Estimates, from a fitted model

Columns: ML-estimated highest phonon frequency [cm⁻¹]; ML-estimated microhardness [HV]; ML-estimated melting point [K]; ML-estimated Debye temperature [K]; ML-estimated coefficient of thermal expansion [ppm/K]
NbSe$_{1.8}$O$_{0.2}$ (P6$_3$/mmc) is 440 390 1494 224 11.0
AgBi(AsTe$_3$)$_2$ is 192 103 729 159 18.0
Pr$_5$Hf$_4$AsO$_{18}$ is 782 972 2197 436 7.7
GePdSe$_3$ is 316 150 970 177 11.3
LiSm2MoO6 (P21/c) is 719 707 1777 424 13.0
Ca2Sn2CoO7 is 719 696 1871 442 10.5
AlMg7Cl2F15 is 669 387 1339 547 14.5
Ca$_{11}$Si$_2$N$_{10}$ is 906 760 1772 478 12.4